* Pt$_2$Ga$_2$Hf(301) surface (I4/mmm): ML-r²SCAN r²SCAN ΔE$_{ads}$(H) -0.40 eV
* BaC2O5 (Cmce), Co on C's site: ML-r²SCAN with HSE06 band edges (remark: further charges may be stable) trap level E$_t$ − E$_v$ (0/−) 2.72 eV
* Bi$_4$Fe$_2$O$_9$ (C2/m): ML-r²SCANh predicted band-gap energy 2.93 eV
* Sr12Y23InO48 (Cm): ML-r²SCAN E$_f$ -3.53 eV per atom